Compound  Space group  Method  Remark  Result
AuNbF6  R-3  ML-r2SCAN  -  electron effective mass m* 3 mₑ
amorphous SiO2–HfO2 dielectric stack incorporating a layer of Sc–La–O with cation fractions of 50% Sc and 50% La  -  ML-r2SCAN  a learned potential made the glass; this method failed a lab check; the HfO2 is largely crystalline  ΔVT -0.41 V
amorphous ZnO-doped ZrO2 (3 mol% ZnO)  -  ML-r2SCAN+rVV10  a learned potential made the glass  density 5.5 g cm⁻³
GeCoIn4(310) surface  I422  ML-r2SCAN  -  γ_surf 0.6 J/m^2